Estimates for ideal, clean interfaces

Calculations on a film of copper (111) on Ta-terminated tungsten carbide-structured tantalum nitride (10−12) with surrogate r2SCAN+rVV10 (remark: this method has passed no lab check, and failed one on pairs that react) yield a work of separation of 3.7 J/m².